# Predictions of a model fitted to DFT for known or invented materials

1. Zr₂Sc₂H [#127]: ML-r²SCAN ρ 4.64 g/cc
2. Mg₁₄TbTi [#38]: ML-r²SCAN ρ 2.50 g/cc
3. Ag₂CdIn [#25]: ML-r²SCAN ρ 9.3 g/cc
4. Sr₄Pd₃Bi₈ [#115]: ML-r2SCAN+rVV10 ρ 8.70 g/cc